amorphous Si84Zr16 oxynitride with 45% N by ML-r²SCAN+rVV10 (remark: a learned potential made the glass) => ρ 3.17 g/cm³
amorphous In0.08Si0.06P0.06S0.8 by ML-r²SCAN+rVV10 (remark: a learned potential made the glass) => ρ 2.41 g/cm³
Au2ZrOSe4 (P1) by ML-r²SCAN+rVV10 => hole mass 0.84 m_0
Li3Ca2InCuBi4 (P4/mmm) by ML-r2SCAN meta-GGA => elastic shear modulus 18.7 GPa
ZnAlPS (R3m), zinc diffusion via vacancies, ion charge: 2, path: the easiest by ML-HSE06 on a learned potential's paths => migration barrier E_m 1.10 eV
CaAgZn (Pnma), (100) slab by ML-r2SCAN meta-GGA => work function Φ 2.56 eV
Hf2Ti2Sn2PbO13 (P21/c), (100) surface by ML-r2SCAN meta-GGA => surface energy γ 0.86 J m-2
HfNbSn7P3O20 (Pm) by ML-r2SCAN meta-GGA => hole mass 2.69 m_0
PdPtSi (P-62m), (10-10) surface by ML-r2SCAN meta-GGA => surface energy γ 1.69 J m-2
SiO2/HfO2 (amorphous, oxide dipole layer with Ac/Nd = 50/50) by ML-r2SCAN meta-GGA (remark: a learned potential made the glass; this method failed a lab check; the HfO2 is largely crystalline) => V_th shift -0.600 V
BaMoO3 (P6_3/mmc), (10-13) slab by ML-r2SCAN meta-GGA => DFT-r2SCAN H2O adsorption energy -1.17 eV
K2LiFeF6 (R-3m), (11-20) slab, from the bulk band edges by ML-r2SCAN meta-GGA => ionization energy 7.91 eV
Ag3SnF8 (C222) by ML-r²SCAN+U+rVV10 => plasma frequency 0.60 eV
Pb15FeS48 (Cm) by ML-r²SCAN+rVV10 => ΔH_f -0.22 eV/atom
Sr4ScV3O12 (I4/mmm) by ML-r²SCAN+U => effective mass of electrons 0.98 m_0
amorphous La67Hf28Zr5 oxide by ML-r²SCAN with HSE06's shift (remark: a learned potential made the glass; this method failed a lab check) => estimated Tauc gap energy E_T 5.22 eV
Zn5OS4 (I-4m2) by ML-r²SCAN+rVV10 => bulk modulus 91 GPa
CoGa on CdS(0001) by ML-r²SCAN with HSE06 band edges (remark: this method failed a lab check) => barrier height Φ_Bn 0.19 eV
junction between Ba0.5Sr0.5Ti0.5Ge0.5O3 and K0.5Na0.5TaO3 on a (001) SrTiO3 substrate by an ML model of a dielectric-dependent hybrid+SOC (remark: this method failed a lab check) => band offset VBM(first layer) − VBM(second layer) 0.37 eV
LaGe on ZnSe(110) by ML-r²SCAN with HSE06 band edges (remark: this method failed a lab check) => barrier height Φ_Bn 0.43 eV
film of Fe3Hf on a-HfO2 by ML-r2SCAN meta-GGA (remark: a learned potential made the glass) => work of adhesion W_ad for rigid separation 3.25 J m-2
Ga2ZrO5 (Cmcm), (110) slab by ML-r2SCAN meta-GGA => ionization energy 7.02 eV
ordered Ga0.5Al0.5As (R3m), gallium vacancy, in the growth that favours it most by ML-r²SCAN+rVV10 with HSE06 band edges (remark: further charges may be stable) => midgap formation energy 2.75 eV
C2/c LiTa3O8(110) on P213 FeSi(100) by ML-r²SCAN+rVV10 with HSE06 band edges => band offset VBM(film) − VBM(substrate) -3.59 eV